Compound, Symmetry, Case, Theory, Remark, Formation energy for E_F in the middle of the band gap [eV]
yttrium scandium protactinium selenide (YScPa2Se8), #67, "zirconium interstitial, under the most favorable growth conditions for the defect", ML-r2SCAN with HSE06 band edges, further charges may be stable, 0.8
calcium oxide (CaO), #225, "vacancy on the calcium sublattice, under the most favorable growth conditions for the defect", ML-r2SCAN with HSE06 band edges, further charges may be stable, 0.5